Surrogate-model predictions

According to ML-estimated r²SCAN+rVV10, R-3c LaCuO3(11-20) on Pm-3m ThTe(110) has an ideal work of separation (W_sep) of 5.9 J/m^2.
At the ML-estimated r²SCAN+rVV10 level, SnSe2(0001) [P-3m1] with a Rb2PtCl6(111) [Fm-3m] overlayer shows an ideal work of separation (W_sep) of 0.2 J/m^2.
According to ML-estimated r²SCAN+rVV10, V(110) on OsB2(210) (ruthenium diboride structure) (remark: this method has passed no lab check, and failed one on pairs that react) has a separation work of 5.2 J/m^2.
According to ML-estimated r²SCAN+rVV10, I4/mmm TaNi2(001) on Pbcn MgTe2O5(001) (remark: this method failed a lab check: work of separation) has an ideal work of separation (W_sep) of 1.1 J/m^2.
According to ML-estimated r²SCAN+rVV10, Na3OCl(110) [Pm-3m] with a TaC(100) [Fm-3m] overlayer (remark: this method failed a lab check: work of separation) has an ideal work of separation (W_sep) of 0.5 J/m^2.
According to ML-estimated r²SCAN+rVV10, TiGa3(001) [I4/mmm] with a Mo2N(001) [I4_1/amd] overlayer has an ideal work of separation (W_sep) of 3.4 J/m^2.
At the ML-estimated r²SCAN+rVV10 level, the KBr(001)/Sn(100) interface (remark: this method failed a lab check: a work of adhesion's change between two substrates) shows a separation work of 0.3 J/m^2.
At the ML-estimated r²SCAN+rVV10 level, CuAu3(100) [Pm-3m] with a TiW(100) [Fd-3m] [bcc (100)] overlayer shows an ideal work of separation (W_sep) of 4 J/m^2.
According to ML-estimated r²SCAN+rVV10, IrO2(101) [P4_2/mnm] with a Nb5Se4(110) [I4/m] overlayer has an ideal work of separation (W_sep) of 2.3 J/m^2.
According to ML-estimated r²SCAN+rVV10, the SrF2(110)/Ni(111) interface (remark: this method failed a lab check: a work of adhesion's change between two substrates) has a separation work of 0.5 J/m^2.
According to ML-estimated r²SCAN+rVV10, CdSe(10-10) [P6_3mc] with a Sn(110) [I4_1/amd] overlayer (remark: this method failed a lab check: work of separation) has an ideal work of separation (W_sep) of 0.6 J/m^2.
According to ML-estimated r²SCAN+rVV10, Ba2ZnAs2(010) [Ibam] with an Os(0001) [P6_3/mmc] overlayer (remark: this method failed a lab check: work of separation) has an ideal work of separation (W_sep) of 1.5 J/m^2.
At the ML-estimated r²SCAN+rVV10 level, P-62m TaN(11-20) on P6/mmm TaB2(10-11) shows an ideal work of separation (W_sep) of 2.1 J/m^2.
At the ML-estimated r²SCAN+rVV10 level, P(010) [Cmce] with a CaO(100) [Fm-3m] overlayer shows an ideal work of separation (W_sep) of 0.4 J/m^2.
At the ML-estimated r²SCAN+rVV10 level, the NaTaO3(120)/Ba(110) interface (remark: this method failed a lab check: a work of adhesion's change between two substrates) shows a separation work of 1.1 J/m^2.
At the ML-estimated r²SCAN+rVV10 level, CsF(100) [Fm-3m] with a ScAl3(100) [Pm-3m] overlayer (remark: this method failed a lab check: work of separation) shows an ideal work of separation (W_sep) of 0.8 J/m^2.
According to ML-estimated r²SCAN+rVV10, IrGe(011) [Pnma] with a MoGe2(101) [Pnma] overlayer has an ideal work of separation (W_sep) of 3.2 J/m^2.
At the ML-estimated r²SCAN+rVV10 level, R-3m Bi2Te2Se(0001) on P-3m1 CaCd2P2(0001) shows an ideal work of separation (W_sep) of 0.5 J/m^2.
According to ML-estimated r²SCAN+rVV10, the polar orthorhombic hafnia-type HfO2(110)/Zn(0001) interface (remark: this method failed a lab check: a work of adhesion's change between two substrates) has a separation work of 1 J/m^2.
According to ML-estimated r²SCAN+rVV10, the MoO2(100)/Pb(111) interface (remark: this method has passed no lab check, and failed one on pairs that react) has a separation work of 0.6 J/m^2.
At the ML-estimated r²SCAN+rVV10 level, LuIr2(100) [Fd-3m] with a Hf2Te(001) [C2/m] overlayer shows an ideal work of separation (W_sep) of 2.4 J/m^2.
At the ML-estimated r²SCAN+rVV10 level, R-3c CaCO3(0001) on P3121 GaAsO4(0001) shows an ideal work of separation (W_sep) of 1.5 J/m^2.
According to ML-estimated r²SCAN+rVV10, Au(100) [Fm-3m] with a PtSn2(111) [Fm-3m] overlayer has an ideal work of separation (W_sep) of 1.8 J/m^2.
According to ML-estimated r²SCAN+rVV10, Li(110) [Im-3m] with a LiPb(11-20) [R-3m] overlayer has an ideal work of separation (W_sep) of 1.3 J/m^2.
At the ML-estimated r²SCAN+rVV10 level, LaGaO3(110) [Pnma] with a B13C2(0001) [R-3m] overlayer (remark: this method failed a lab check: work of separation) shows an ideal work of separation (W_sep) of 3.6 J/m^2.
According to ML-estimated r²SCAN+rVV10, Co2MnGa(110) [Fm-3m] with an Ir3Si(110) [I4/mcm] overlayer has an ideal work of separation (W_sep) of 4.9 J/m^2.
At the ML-estimated r²SCAN+rVV10 level, Ho2O2Se(01-11) [P-3m1] with a TiIr3(100) [Pm-3m] overlayer (remark: this method failed a lab check: work of separation) shows an ideal work of separation (W_sep) of 2.2 J/m^2.
At the ML-estimated r²SCAN+rVV10 level, the Sr-terminated SrZrO3(010)/Cu(001) interface (remark: this method failed a lab check: a work of adhesion's change between two substrates) shows a separation work of 1 J/m^2.
According to ML-estimated r²SCAN+rVV10, Ta2AlC(0001) [P6_3/mmc] with a NbAs(103) [I4_1md] overlayer has an ideal work of separation (W_sep) of 3.8 J/m^2.
At the ML-estimated r²SCAN+rVV10 level, YSi2(001) [I4_1/amd] with a PtGe2(110) [Pnnm] overlayer shows an ideal work of separation (W_sep) of 1.8 J/m^2.
According to ML-estimated r²SCAN+rVV10, the VC(001)/Hf(0001) interface (remark: this method has passed no lab check, and failed one on pairs that react) has a separation work of 4.2 J/m^2.
At the ML-estimated r²SCAN+rVV10 level, CoSi(100) [P2_13] with a PtSn2(110) [Fm-3m] overlayer shows an ideal work of separation (W_sep) of 1.9 J/m^2.